These calculated values have been blurred a little, so none is exact

approximate HSE06 run on α-quartz SiO2, Na at an interstitial site next to the C-on-Si substitution (remark: C_Si–Na_i can rearrange into a lower defect) finished: association energy for C_Si(+1) + Na_i(+1) → C_Si–Na_i(+2) = -0.33 eV